Surrogate-model predictions for materials that may not exist (not simulated directly):

With ML-r²SCAN, we obtain for Zn₄Ba₇Si₉ [Fmm2] an elastic stiffness constant C66 of 35.9 GPa.